Machine-learning estimates, not calculations

Compound, Method, Remark, Work of separation [J/m²]
RuAl(110) coating on MgO(110), estimated r2SCAN+rVV10, this method failed a lab check: a work of adhesion's change between two substrates, 2.2
Fm-3m Ni(111) grown on P4₂/mnm MoO₂(001), estimated r2SCAN+rVV10, -, 1.9